Estimated by a model fitted to DFT

estimated HSE06 predicts that a Ga_i interstitial beside interstitial C in wurtzite GaN (remark: shallow levels aren't counted) has a +2/+1 level, VBM-referenced of 2.01 eV.
ML-estimated HSE06 predicts that the Ti_Hf-W_Hf pair in monoclinic HfO2 (remark: shallow levels aren't counted) has a transition level for -1/-2 relative to the VBM of 5.08 eV.
surrogate HSE06 predicts that the Mo_Ga substitutional defect and a single K atom replacing Ga side by side in β-Ga2O3 (remark: shallow levels aren't counted) has a E(+1/0) − E_VBM of 1.9 eV.
ML-estimated HSE06 gives a nearest-neighbor pair of the In vacancy and a Ta atom occupying a Ga site in In0.5Ga0.5As, with In and Ga in alternate (001) planes (the real alloy is mostly random) (remark: shallow levels aren't counted) a transition level above valence band (0/-1) of 0.38 eV.
estimated HSE06 gives the Zr_Zn substitutional defect paired with substitutional Nb on the Zn site at nearest-neighbour distance in wurtzite ZnO (remark: shallow levels aren't counted) a +3/+2 level relative to the VBM of 2.14 eV.
ML-estimated HSE06 predicts that B on Ti's site next to Fe on Ti's site in anatase TiO2 (remark: shallow levels aren't counted) has a -2/-3 ionization level above the VBM of 3.47 eV.
ML-predicted HSE06 gives Na occupying one B site in the first coordination shell of C substituting for B in h-BN (P63/mmc) (remark: shallow levels aren't counted) a transition level above valence band (+1/0) of 1.02 eV.
surrogate HSE06 predicts that a nearest-neighbor pair of W at an Al site and Cu at an Al site in α-Al2O3 (R-3c) (remark: shallow levels aren't counted) has a -3/-4 charge-state transition energy above the VBM of 7.98 eV.
ML-estimated HSE06 gives Nb on Ge's site next to a vacancy of O in rutile GeO2 (remark: shallow levels aren't counted) a (+1/0) level measured from the valence band maximum of 3.63 eV.
ML-estimated HSE06 predicts that a complex of a Br atom occupying an O site and a C_O substitution in HfZrO4 (Pc) (an ordered alloy) (remark: shallow levels aren't counted) has a transition level above valence band (+1/-1) of 3.08 eV.
ML-estimated HSE06 gives the Si_Al-W_La complex in rhombohedral LaAlO3 (remark: shallow levels aren't counted) a ε(-1/-2) referenced to the valence band edge of 5.23 eV.
ML-predicted HSE06 predicts that Br on O's site next to interstitial Cl in zircon-type HfSiO4 (remark: shallow levels aren't counted) has a transition level above valence band (+2/+1) of 2.88 eV.
ML-estimated HSE06 gives interstitial Cr next to interstitial Cr in β-Si3N4 (remark: shallow levels aren't counted) a transition level above valence band (-1/-2) of 5.57 eV.
surrogate HSE06 predicts that Be at a site normally held by Si in the first coordination shell of a single Ag atom replacing Si in α-quartz SiO2 (remark: shallow levels aren't counted) has a (-2/-3) level measured from the valence band maximum of 4.42 eV.
ML-predicted HSE06 gives the Sc_Ca substitutional defect next to the Sn_Ca substitutional defect in fluorite CaF2 (remark: shallow levels aren't counted) a thermodynamic charge transition level (-2/-3) from the valence band of 9.13 eV.
ML-HSE06 predicts that a vacant Si site next to Bi occupying one Si site in 4H-SiC (remark: shallow levels aren't counted) has a 0/-1 ionization level above the VBM of 1.8 eV.
ML-predicted HSE06 predicts that the Li-on-Mo substitution adjacent to an extra Mo atom between lattice sites in 2H-MoS2 (P63/mmc) (remark: shallow levels aren't counted) has a +1/0 level, VBM-referenced of 0.1 eV.
surrogate HSE06 predicts that Na on Ga's site next to interstitial Na in zinc-blende GaAs (remark: shallow levels aren't counted) has a 0/-1 charge-state transition energy above the VBM of 0.04 eV.
ML-estimated HSE06 gives the 1NN complex of the Al_Zr substitutional defect with a vacant Zr site in monoclinic ZrO2 (remark: shallow levels aren't counted) a transition level for -3/-5 relative to the VBM of 2.31 eV.
surrogate HSE06 gives manganese on the indium site beside boron on the zinc site in crystalline InGaZnO4, with Ga and Zn ordered in rows (remark: shallow levels aren't counted) a +2/+1 ionization level above the VBM of 0.66 eV.
estimated HSE06 hybrid DFT gives the Si self-interstitial next to the vanadium interstitial in silicon (Si) (remark: shallow levels aren't counted) a (-/0) CTL above the VBM of 1.1 eV.
ML-predicted HSE06 predicts that a vacancy on the Ge sublattice as a nearest neighbour of the Be_i defect in zinc-blende SiGe (an ordered alloy) (remark: shallow levels aren't counted) has a position of the +1/0 level above the VBM of 0.01 eV.
ML-HSE06 predicts that niobium at an aluminum site next to a nitrogen vacancy in wurtzite AlN (P63mc) (remark: shallow levels aren't counted) has a transition level above valence band (+4/+3) of 0.16 eV.
surrogate HSE06 gives the nearest-neighbour pair of the W-on-Si substitution and an empty N lattice site in sinoite (Si2N2O) (remark: shallow levels aren't counted) a transition level for -2/-3 relative to the VBM of 6.52 eV.
ML-estimated HSE06 predicts that a nearest-neighbor pair of a F atom at an interstitial site and Sn in place of one Ge atom in diamond-cubic Ge (remark: shallow levels aren't counted) has a +1/-1 thermodynamic level (from VBM) of 0.12 eV.
ML-estimated HSE06 gives the Br_Se-Cr_i pair in 2H-WSe2 (remark: shallow levels aren't counted) a +3/+2 ionization level above the VBM of 0.32 eV.
ML-HSE06 gives a complex of Al occupying one Y site and an interstitial Cl atom at nearest-neighbour separation in cubic Y2O3 (Ia-3) (remark: shallow levels aren't counted) a transition level above valence band (+2/+1) of 0.84 eV.
ML-estimated HSE06 predicts that W substituting for Al paired with the As vacancy in zinc-blende AlAs (remark: shallow levels aren't counted) has a +2/+1 level, VBM-referenced of 0.77 eV.
surrogate HSE06 predicts that a vacancy of In next to interstitial Cu in bixbyite In2O3 (remark: shallow levels aren't counted) has a E(+2/+1) − E_VBM of 0.96 eV.